| crystal | symmetry | method | shear modulus [GPa] |
|---|---|---|---|
| ScTi2Nb4Si2N | R-3m, no. 166 | ML-r2SCAN meta-GGA | 78 |
| ZnSn2SiO5 | P21 | ML-r²SCAN+rVV10 | 26 |